Estimates, from a fitted model

# ML-estimated formation enthalpy per atom [eV/at.]
LiAlSi3O8, -3.17
Ge2S3, -0.42
Bi2I3Cl3, -0.67
Rb9La3BiI21, -1.54
LiTe, -0.83
bromine monofluoride, -0.58
molybdenum monocarbide (P-6m2), -0.21
SrBr2O6, -0.82